Machine-learning estimates, not calculations

Within estimated r²SCAN+rVV10, Pm3̄m TbMg (110)/F4̄3m SiGe (110) (remark: this method failed a lab check: work of separation) is found to have an interface separation energy of 2.59 J/m².

Cmcm ZrSi (001)/Pnma SrCaSn (100) was studied in estimated r²SCAN+rVV10 (remark: this method failed a lab check: work of separation), where its interface separation energy equals 1.09 J/m².

Im3̄m Li (111)/R3̄m RbSmS₂ (101̄4) was studied in estimated r²SCAN+rVV10 (remark: this method failed a lab check: work of separation), where its interface separation energy equals 1.02 J/m².

P63/mmc Be(0001) on P42/mnm MoO2(101) was studied in estimated r²SCAN+rVV10, where its interface separation energy equals 2.68 J/m².

Within estimated r²SCAN+rVV10, Fd3̄m LaMg₂ (110)/Ia3̄ Mg₃P₂ (110) (remark: this method failed a lab check: work of separation) is found to have an interface separation energy of 1.59 J/m².

I4/mmm Gd₂BiO₂ (001)/R3̄m LiPb (011̄2) was studied in estimated r²SCAN+rVV10, where its interface separation energy equals 1.32 J/m².

Pm-3m RuAl(100) on F-43m NbRuSb(110) was studied in estimated r²SCAN+rVV10 (remark: this method failed a lab check: work of separation), where its interface separation energy equals 4.38 J/m².

Within estimated r²SCAN+rVV10, Fd-3m MgIn2S4(100) on Fd-3m MgSc2S4(100) is found to have an interface separation energy of 1.85 J/m².

Pm-3m HfRu(100) on I4/mmm TiH2(101) was studied in estimated r²SCAN+rVV10, where its interface separation energy equals 3.52 J/m².

Within estimated r²SCAN+rVV10, Im3̄m W (100)/I4/m Ti₅Se₄ (100) is found to have an interface separation energy of 2.81 J/m².

Within estimated r²SCAN+rVV10, Pmmn CuTe(001) on R-3m Ba2NF(10-14) (remark: this method failed a lab check: work of separation) is found to have an interface separation energy of 0.7 J/m².

Cmcm ZrTe5(010) on P63/mcm Hf5Al3N(0001) was studied in estimated r²SCAN+rVV10, where its interface separation energy equals 1.68 J/m².

Within estimated r²SCAN+rVV10, Pm-3m ZrRh3(110) on Pn-3m SiC2N4(110) (remark: this method failed a lab check: work of separation) is found to have an interface separation energy of 1.72 J/m².

C2/m CuAl (112̄)/Fm3̄m ScSb (100) was studied in estimated r²SCAN+rVV10, where its interface separation energy equals 1.47 J/m².

I4/mcm Co2B(101) on Pm-3m FeRh(100) was studied in estimated r²SCAN+rVV10, where its interface separation energy equals 4.81 J/m².

Within estimated r²SCAN+rVV10, R3̄m La₂GeI₂ (0001)/Fm3̄m Mg₂Ge (111) is found to have an interface separation energy of 0.44 J/m².